Estimates for ideal, clean interfaces

[estimated r²SCAN+rVV10] CrSi2-type NbGe2(0001) on cubic Na2Se(111) (remark: this method failed a lab check: work of separation): ideal work of separation = 0.95 J/m²
[estimated r²SCAN+rVV10] Pm-3n Nb3Au(111) on Fm-3m NiSi2(111): ideal work of separation = 3.72 J/m²